Estimates, from a fitted model

# ML-estimated fundamental gap [eV]; ML-estimated formation enthalpy [eV/atom]; ML-estimated atomic volume [Å^3]; ML-estimated modulus of compression [GPa]
CdMg₂P₂, 1.77 -0.62 20 61
LuO₅PSr, 6.79 -3.43 12.9 109
Zr₀.₅₆Ti₀.₄₄S₃, 1.42 -1.46 19.4 46.5
Cr₃MnS₆ (space group P6₃22), 1.10 -0.93 17.6 77
La₁.₉₉Dy₀.₀₁O₃, 5.46 -3.74 17.0 111
AgHgSCl, 2.40 -0.43 24 26.1
CrAg₂RbO₃, 1.80 -1.39 16.7 58
LaI₂.₉₈Br₀.₀₂ (space group R3̄), 3.42 -1.75 40 21.9